## La2Co2Ag (Cmmm)
ML-r2SCAN results
reflectance at 650 nm: 55.5 %

## orthorhombic Mg₂Pd₃Ag (Cmmm)
ML-r2SCAN results
reflectance at 650 nm: 63.2 %

## Sc2Ti2NbAlFe4 (R-3m)
ML-r2SCAN results
reflectance at 650 nm: 54.5 %

## AcLu3Hf6N11 (Cmcm)
ML-r2SCAN results
reflectance at 650 nm: 12.0 %